Estimates, from a fitted model

# ML-estimated elastic constant C12 [GPa]; ML-estimated linear thermal expansion coefficient [ppm/K]; ML-estimated Debye temperature [K]
cesium rubidium chloride (CsRbCl2) 7.9 42 165
SB2 68 6.1 911
Mn2.6Ga0.8Si0.2 57 16 397
Cd0.18Ca0.82O 69 13 541
Ni-Cr compound Ni0.77Cr0.23 150 12 471
rubidium barium fluoride (RbBaF3) 22 23 245
Y2Cr0.12Ga0.88SbO7 120 8 544
KTm2I6Cl 9 29 112